compound & space group & theory & ε″ (interband, 0.5 eV) \\
\hline
trigonal Cr$_{6}$Ti$_{12}$Si$_{2}$C$_{3}$ & No. 164 & ML-r²SCAN & 61 \\
Hf3CoNi2 & P4/mmm & ML-r²SCAN & 67 \\
TiNb2C & C2/m & ML-r²SCAN & 73 \\
Cu6AgGe & P-6m2 & ML-r²SCAN & 115 \\
tetragonal ZrSc$_{4}$Si$_{8}$Ag & No. 99 & ML-r²SCAN & 53 \\
tetragonal AlRhCa$_{2}$ & No. 123 & ML-r²SCAN & 48 \\
Pu6Al4CuIr & Cm & ML-r²SCAN & 68 \\
tetragonal Ir$_{8}$Ni$_{4}$NbMg$_{3}$ & No. 123 & ML-r²SCAN & 101 \\
orthorhombic AlNiMo & No. 74 & ML-r²SCAN & 63 \\
VTiMn2 & P4/mmm & ML-r²SCAN & 44.0 \\
orthorhombic Zr$_{6}$Mg$_{9}$Ca$_{10}$ & No. 38 & ML-r²SCAN & 80 \\
hexagonal Zn$_{6}$Ni$_{6}$La & No. 191 & ML-r²SCAN & 100 \\
monoclinic BiMg$_{6}$Si$_{2}$Te$_{3}$ & No. 12 & ML-r2SCAN+rVV10 & 1.57 \\
tetragonal MgY$_{2}$Ge$_{9}$ & No. 123 & ML-r²SCAN & 163 \\
C$_{4}$Co$_{3}$CrTh & I4/m, No. 87 & ML-r²SCAN & 41.3 \\
tetragonal Au$_{2}$Zr & No. 141 & ML-r²SCAN & 41.8 \\